Surrogate-model predictions

GaSb (F-43m), mobile interstitial S in the +2 charge state, zinc-blende by estimated r2SCAN => migration energy 0.96 eV
cubic In2O3, La-on-In substitution in the first coordination shell of a single Na interstitial by ML-HSE06 => binding energy for E_F pinned at the host's own trapped hole's level -0.16 eV